Machine-learning estimates, not calculations

At the surrogate r²SCAN+rVV10 level, PrB6(111) deposited on TiTe2(0001) shows an ideal work of separation of 0.5 J/m^2.
At the surrogate r²SCAN+rVV10 level, the YF3(111) (β-YF3 type)–Li(110) interface (remark: this method failed a lab check: a work of adhesion's change between two substrates) shows an ideal work of separation of 1 J/m^2.
At the surrogate r²SCAN+rVV10 level, Cu2GeTe3(121) deposited on Cu2CdGeTe4(110) (remark: this method failed a lab check: work of separation) shows an ideal work of separation of 0.7 J/m^2.
At the surrogate r²SCAN+rVV10 level, I-42m Cu2CdSiTe4(001) on R-3m KLaO2(0001) shows an ideal work of separation of 0.3 J/m^2.